{"formula": "a-Si0.82Ca0.14P0.04O1.88", "xc": "ML-r2SCAN+rVV10", "remark": "a learned potential made the glass", "E_form [eV atom⁻¹]": -3.0}
{"formula": "Sm2ZnIrO6", "sg": "P21/c", "xc": "ML-DFT-r2SCAN", "electron effective mass m* [mₑ]": 7}
{"formula": "Zn3O2Se(30-31) surface", "sg": "P-62m, No. 189", "xc": "ML-DFT-r2SCAN", "E_surf [J/m^2]": 0.6}
{"formula": "Cu2MgAl3PS5", "sg": "P-4m2, No. 115", "xc": "ML-DFT-r2SCAN", "remark": "without LO-TO splitting", "highest Γ-point phonon frequency [1/cm]": 492}
{"formula": "lanthanum chromium nitride (La2CrN3)", "sg": "C2/m, No. 12", "case": "neutral v_{N}, N-rich regime", "xc": "ML-DFT-r2SCAN", "defect formation enthalpy ΔHf [eV]": 1.8}
{"formula": "Pd-Zn compound Pd3Zn", "sg": "I4/mmm, No. 139", "xc": "ML-DFT-r2SCAN", "ΔHf [eV atom⁻¹]": -0.3}
{"formula": "bismuth scandium telluride (BiScTe3)", "sg": "R3m, No. 160", "case": "Hf_{Bi}", "xc": "ML-r2SCAN+rVV10 with HSE06 band edges", "remark": "further charges may be stable", "ε(0/−) − Ev [eV]": 1.2}
{"formula": "titanium tin oxide (TiSnO3)", "sg": "P2_1/m, No. 11", "case": "Nb_{Ti}, growth conditions giving the lowest defect formation energy", "xc": "ML-r2SCAN+rVV10 with HSE06 band edges", "remark": "further charges may be stable", "defect formation energy at mid-gap [eV]": 0.9}
{"formula": "Mg2Ge(110) (Fm-3m) on a K2HgO2(110) (I4/mmm) substrate", "xc": "ML-r2SCAN+rVV10 with HSE06 band edges", "valence band offset (film relative to the substrate) [eV]": 3.0}
{"formula": "Y8PN3S4", "sg": "R-3m, No. 166", "xc": "ML-DFT-r2SCAN", "bulk elastic modulus [GPa]": 115}
{"formula": "calcium scandium zirconium selenide (CaSc2ZrSe6)", "sg": "Pnnm, No. 58", "xc": "ML-DFT-r2SCAN", "ΔHf [eV atom⁻¹]": -1.9}
{"formula": "C7H4N4S", "sg": "Pmma, No. 51", "xc": "ML-DFT-HSE06", "estimated Eg [eV]": 2.9}